Values estimated by a neural network for real and hypothetical materials.

Formula	Space group	Method	Static permittivity
C3H9AsN6O4	P-1	ML-r²SCAN+rVV10 and HSE06	4.42